Estimates for ideal, clean interfaces

compound	method	remark	work per unit area to separate the interface into two free surfaces [J/m^2]
P-421c Pd4Se(100) on Fm-3m CaF2(110)	ML-estimated r²SCAN+rVV10	this method failed a lab check: work of separation	0.65